Machine-learning estimates, not calculations

RbTbSe2 (10-11)/La2O2Se (01-11) | ML-r2SCAN+rVV10 | work of separation 0.65 J/m²
P63/mmc BaAgSb(0001) on R-3m B(10-11) | ML-r2SCAN+rVV10 | work of separation 0.82 J/m²
ZrNi3 (0001)/Ir2P (111) | ML-r2SCAN+rVV10 | work of separation 3.85 J/m²
Hf3Al3C5 (0001)/cubic CdS (110) | ML-r2SCAN+rVV10 (remark: this method failed a lab check: work of separation) | work of separation 1.72 J/m²